Estimates, from a fitted model

# ML-estimated electrical resistivity [microhm-centimetres]
InCa2C: 74
Nb3NiSe6: 370
Ti2Ge: 51
Si2Pd: 37
AgV2Se4: 532
Bi2IrLu6: 120
EuFe2N2: 260
V2CsAs2: 320
NdGa4Ge2Au: 60
Ge2Co3S2: 260
PrSb12Rh4: 250
NbTaZrScC4: 53
W0.85Mo0.15C1.007: 21
YbPd1.92Si0.08Pb [Fm-3m, No. 225]: 48
La2BaAs2: 200
Nd3Rh0.08In0.92O0.87: 50